Estimated by a model fitted to DFT

We ran estimated DFT-HSE06 on a pair made of a Ge substitutional on Si and a Te substitutional on O in alpha-quartz silicon(IV) oxide [P3₂21] (remark: shallow levels aren't counted) and found that its E(+3/+2) - E_VBM is 0.23 eV. When a pair made of a Mn substitutional on Hf and a vacancy on the Hf sublattice in ferroelectric orthorhombic hafnium dioxide is calculated with ML-estimated DFT-HSE06 (remark: shallow levels aren't counted), the E_CBM - E(−1/−2) is 4.09 eV. We ran ML-estimated DFT-HSE06 on a pair made of a Ta substitutional on Al and a Zr substitutional on Al in α-aluminium oxide and found that its pairing energy (energy released on pairing) for (Ta(Al)–Zr(Al))′ from Ta(Al)′ + Zr(Al)× is 2.02 eV. We ran estimated DFT-HSE06 on B on Ga's site next to Hf on Ga's site in beta-Ga2O3 [C2/m] and found that its pairing energy (energy released on pairing) for (B(Ga)–Hf(Ga))• from B(Ga)× + Hf(Ga)• is 0.19 eV. When Cd on Hf's site next to interstitial Li in HfZrO4 [Pc] (an ordered alloy) is calculated with ML-estimated DFT-HSE06 (remark: shallow levels aren't counted), the E_CBM - E(0/−1) is 4.68 eV. We ran ML-estimated DFT-HSE06 on a pair made of a Ca substitutional on Al and a La substitutional on Al in wurtzite aluminium nitride [P6₃mc] (remark: shallow levels aren't counted) and found that its E_CBM - E(+2/+1) is 5.41 eV. We ran estimated DFT-HSE06 on a pair made of an Al substitutional on C and a Sn substitutional on Si in 4H-carborundum and found that its pairing energy (energy released on pairing) for (Al(C)–Sn(Si))′ from Al(C)′ + Sn(Si)× is -0.17 eV. We ran ML-estimated DFT-HSE06 on a pair made of a Cd substitutional on In and an Y substitutional on In in zinc-blende indium monophosphide and found that its pairing energy (energy released on pairing) for neutral defects is 0.01 eV.